Task: estimate the ML-DFT (r2SCAN) result for NiRhSn4 (P4/mmm, No. 123).
Answer: formation energy -0.28 eV per atom

Q: What does ML-DFT (r2SCAN) give for Ba7Zr7Si7Pd5Rh7 (F-43m, No. 216)?
A: The bulk modulus K is 93 GPa.